Within ML-r2SCAN+rVV10 shifted to the HSE06 gap, Ba4As2SiS11 (Cmc21) is found to have an ideal solar conversion efficiency of a 0.5 micron thick PV cell without phonon-assisted absorption of 5.7 %.